AuRhS<sub>2</sub> in R3m, no. 160
functional: ML-r²SCAN and r²SCAN+rVV10
electronic dielectric constant: 14.3

Ba<sub>5</sub>Y<sub>5</sub>Mg<sub>3</sub>Sn<sub>2</sub>Ru<sub>5</sub>O<sub>30</sub> in Pc, no. 7
functional: ML-r²SCAN and HSE06
electronic dielectric constant: 5.06